Estimates, from a fitted model

Columns: ML-estimated band gap [eV]; ML-estimated Young's modulus E [GPa]; ML-estimated high-frequency dielectric constant; ML-estimated highest phonon frequency [cm⁻¹]; ML-estimated bulk modulus [GPa]
Ba$_{2}$Br$_{7}$Gd is 4.80 29 3.6 172 27
LuH$_{5}$Se$_{1.9}$Te$_{0.1}$O$_{8}$ is 4.87 46 3.1 2208 33
Mg$_{0.38}$Mn$_{0.62}$GeN$_{2}$ is 2.71 200 5.1 812 160
AlGe$_{5}$Te$_{8}$ is 0.76 36 19 285 29
TlIn$_{0.04}$Lu$_{0.96}$Se$_{2}$ (R$\bar{3}$m) is 1.43 62 7.9 172 44
Cu$_{1.974}$Y$_{0.126}$Zn$_{1.02}$Ge$_{0.77}$Si$_{0.2}$Se$_{4}$ is 1.55 71 8 361 65
Cs2KBi0.38Sb0.62Br6 is 2.37 18 3.6 196 13
Ag$_{6}$BrO$_{5}$P is 2.08 43 4.5 851 70